Surrogate-model predictions

Crystal  Theory  Remark  W<sub>sep</sub> [J m⁻²]
Pm-3m BaSnO<sub>3</sub>(110) covered by P2<sub>1</sub>/c SrBiO<sub>3</sub>(010)  surrogate r2SCAN+rVV10  -  2.46
P6<sub>3</sub>/mmc LiO(0001) covered by Pm-3m ThTe(110)  surrogate r2SCAN+rVV10  this method failed a lab check: work of separation  5.92
R-3m Sr2NI(10-14) on Fm-3m KCl(110)  surrogate r2SCAN+rVV10  -  0.36
Fm-3m TbAs(100) covered by Fm-3m LaSb(100)  surrogate r2SCAN+rVV10  -  0.95
P-3m1 BaMg2P2(0001) on Fm-3m K2Pt(110)  surrogate r2SCAN+rVV10  -  0.71
Pnma NaMgF<sub>3</sub>(010) covered by Pnma LaBO<sub>3</sub>(100)  surrogate r2SCAN+rVV10  -  1.04
P6/mmm VB2(10-12) on Pmmn CuTe(001)  surrogate r2SCAN+rVV10  -  1.46
P6<sub>3</sub>/mmc MoTe<sub>2</sub>(0001) covered by Cmc2<sub>1</sub> Ge<sub>2</sub>ON<sub>2</sub>(010)  surrogate r2SCAN+rVV10  -  0.29
R-3m CsICl2(12-32) on Fm-3m SrF2(110)  surrogate r2SCAN+rVV10  -  0.23
RuAl(110) (Pm-3m) deposited on K2PtCl6(110) (Fm-3m)  surrogate r2SCAN+rVV10  this method failed a lab check: work of separation  0.83
F-43m CdS(100) on I4/mmm SnF4(001)  surrogate r2SCAN+rVV10  -  0.34
P-3m1 ZrTe2(0001) on R-3m SrNiF6(11-20)  surrogate r2SCAN+rVV10  this method failed a lab check: work of separation  0.45